Estimated by a model fitted to DFT

## 3C-SiC, +2 state of diffusing Cr interstitials
ML-predicted HSE06 results
diffusion barrier: 3.23 eV

## monoclinic HfO2 (space group P21/c), tellurium in place of one oxygen atom beside niobium at a hafnium site
surrogate HSE06 results
remark: shallow levels aren't counted
(0/-1) level measured from the valence band maximum: 4.29 eV